Estimated by a model fitted to DFT

film of diplatinum silicide (112) (I4/mmm) on TiAlN2(001) (P4/mmm) [rock salt (100)] by ML-predicted r²SCAN+rVV10 → W_sep 2.54 J/m^2
film of platinum silicide (101) (Pnma) on titanium monosilicide (110) (Pnma) by ML-predicted r²SCAN+rVV10 → W_sep 2.7 J/m^2
film of titanium carbide (100) (Fm-3m) on LiGa(110) (Fd-3m) by ML-predicted r²SCAN+rVV10 → W_sep 1.43 J/m^2
film of YPt2(111) (Fd-3m) on potassium selenide (111) (Fm-3m) by ML-predicted r²SCAN+rVV10 (remark: this method failed a lab check: work of separation) → W_sep 1.11 J/m^2